Output of a DFT surrogate for real and hypothetical materials (not first-principles results):

Hf2V2Ru [I4/mmm] was studied in ML-r²SCAN, where its resistivity ρ at 300 K equals 42.4 μΩ cm. an Ag(001)/Al2SiO5(101) stack was studied in ML-r2SCAN+rVV10 with HSE06 band edges, where its n-type barrier height equals 2.66 eV. Within ML-r2SCAN+rVV10, Ga2GeSe4 [No. 164] is found to have an ε(0) of 22.7. an amorphous SiO2/HfO2 gate stack with 75% Ta–25% V oxide dipole layer was studied in ML-r²SCAN (remark: a learned potential made the glass; this method failed a lab check; the HfO2 is largely crystalline), where its ΔV_T equals -0.285 V. Within ML-r2SCAN+rVV10 with HSE06 band edges, I-4 Cu2ZnGeTe4(001) on top of P4_2/mnm SnO2(100), fit 2 is found to have a valence band offset (Cu2ZnGeTe4 relative to SnO2) of 3.24 eV. Ac4SiS8 [No. 216] (temperature: 300) was studied in ML-r2SCAN+rVV10, where its isotopically pure average lattice thermal conductivity at 300 K (r2SCAN, BTE) equals 2.11 W/(m K). Within ML-r2SCAN+U, CoTe6O13 [No. 2] is found to have a G-modulus of 30.2 GPa. Within ML-r²SCAN, the Sn impurity in Ag at T = 700 K is found to have a grain-boundary segregation free energy ΔG_seg of -0.14 eV. Within ML-r²SCAN, the (10-14) facet of SnAl2Au4 [No. 166] is found to have an E_vac − E_F of 4.50 eV. Within ML-r²SCAN, crystalline TaVN2 in contact with a-SiO2 (remark: a learned potential made the glass) is found to have an unrelaxed work of separation of 1.15 J/m^2. Titanium at the aluminum position in Al2Ca4Si2O11 [No. 5] was studied in ML-HSE (remark: further charges may be stable), where its acceptor ionization energy (-1/0) equals 5.59 eV. The (100) facet of AlBa4As3Te [No. 65] was studied in an ML model of the study of adsorption in HSE06 (starting from r2SCAN+rVV10's structures), where its HSE06-calculated oxygen adsorption energy ΔE_O equals 0.05 eV. K2CsP3O9 [No. 43] was studied in ML-r2SCAN+rVV10, where its estimated E_g equals 5.88 eV. Within ML-r2SCAN+rVV10, amorphous indium yttrium oxide (In0.78Y0.22O1.5) (remark: a learned potential made the glass) is found to have a gravimetric density of 6.49 g/cm^3. Within ML-r2SCAN+rVV10 with HSE06 band edges, the Pb(111)/1L-MoSe2 contact (remark: this method failed a lab check) is found to have an n-type barrier height of 0.48 eV. V2Ga5 deposited on InAs(100) was studied in ML-r2SCAN with HSE06 band edges (remark: this method failed a lab check), where its n-type barrier height equals -0.36 eV. Within ML-r2SCAN+U, the (La_Mo + Mo_La) defect complex in Mo2La2O7 [No. 58] (charge: 0) is found to have a defect formation energy E_form of a closely spaced antisite pair of 3.72 eV. Within ML-r2SCAN+rVV10, V7Al8TaH16O32 [No. 3] is found to have a K_0 of 138 GPa. C24Sr20O10Se2 [P-1] was studied in ML-r2SCAN+rVV10, where its effective mass of electrons equals 1.45 mₑ. Within ML-r²SCAN, the (310) facet of Pd4Mn5P4 [No. 87] is found to have an E_vac − E_F of 4.46 eV. Within ML-r2SCAN+rVV10, Ir(001) on LiYF4(112) (scheelite structure) (remark: this method failed a lab check) is found to have an ideal work of separation (W_sep) of 0.60 J/m^2. A vacant oxygen site in Ra2MgB2O6 [No. 166] was studied in ML-HSE (remark: further charges may be stable), where its acceptor ionization energy (-1/0) equals 5.20 eV. A vacant silicon site in SiMoSe4 [No. 38] was studied in ML-HSE (remark: further charges may be stable), where its acceptor ionization energy (-1/0) equals 0.60 eV. Within ML-r²SCAN, the Ho–Sn antisite pair in holmium tin oxide (Ho2Sn2O7) [Fd-3m, No. 227] (charge: 0) is found to have a defect formation energy E_form of a closely spaced antisite pair of 2.88 eV.